Rough figures, taken from calculations and perturbed at random

According to approximate HSE06, Ca on the Al sublattice and the Ga_Al substitutional defect on neighbouring sites in wurtzite AlN has an energy lowering upon pairing, Ca_Al(+1) + Ga_Al(0) → Ca_Al–Ga_Al(+1) of 0.08 eV.
According to approximate HSE06, a complex of substitutional C on the Ga sublattice and F substituting for N in wurtzite GaN (P63mc) has a binding energy (Fermi level at the valence band's top) of 0.99 eV.
At the approximate HSE06 level, a complex of substitutional nitrogen on the carbon sublattice and a carbon vacancy in 4H-SiC shows a binding energy with the Fermi level at mid-gap of 0.04 eV.
At the approximate HSE06 level, Sc in place of one Hf atom paired with a vacant O site in monoclinic HfO2 shows a fixed-charge binding energy (q = 0) of 0.66 eV.
At the approximate HSE06 level, P on In's site next to a vacancy of In in zinc-blende InP (remark: P_In–v_In can rearrange into a lower defect; v_In can rearrange into a lower defect) shows a binding energy (positive if they attract) (P_In(+2) + v_In(-2) → P_In–v_In(0)) of 1.47 eV.
At the approximate HSE06 level, the N_O-Zn_Al pair in sapphire (Al2O3) shows a neutral complex dissociation energy of 1.6 eV.
According to approximate HSE06, N at an O site next to Si in place of one Zr atom in monoclinic ZrO2 (remark: the host may rearrange around N_O–Si_Zr(+7); N_O–Si_Zr(+7) may not be converged) has a binding energy (Fermi level at the host's own trapped hole's level) of 2.13 eV.
At the approximate HSE06 level, a vacancy on the Ga site beside substitutional S on the O sublattice in β-Ga2O3 (remark: S_O–v_Ga can rearrange into a lower defect; v_Ga can rearrange into a lower defect) shows a binding energy of the 0 complex of 4.24 eV.
At the approximate HSE06 level, a complex of a Si_Hf substitution and a vacant zirconium site in Hf0.5Zr0.5O2 in hafnia's polar orthorhombic form, with Hf and Zr in alternate (001) planes (remark: Si_Hf–v_Zr(-4) may not be converged; Si_Hf–v_Zr can rearrange into a lower defect; v_Zr can rearrange into a lower defect) shows a reaction energy gain for Si_Hf(0) + v_Zr(-4) → Si_Hf–v_Zr(-4) of 2.02 eV.
According to approximate HSE06, C on As's site next to a vacancy of Ga in ZB GaAs (remark: C_As–v_Ga can rearrange into a lower defect; v_Ga can rearrange into a lower defect) has a binding energy (positive if they attract) (C_As(-1) + v_Ga(-1) → C_As–v_Ga(-2)) of -0.55 eV.
At the approximate HSE06 level, the F_S-W_Mo pair in 2H-MoS2 (P63/mmc) shows a Fermi-level-dependent binding energy at the valence band's top of -0.25 eV.
At the approximate HSE06 level, a single Si atom replacing N and Si on the N sublattice on neighbouring sites in β-Si3N4 (P63/m) shows a binding energy of the pair in charge state 0 of 4.01 eV.
According to approximate HSE06, B on Si's site next to interstitial C in silicon has a binding energy with pair and constituents neutral of 2.11 eV.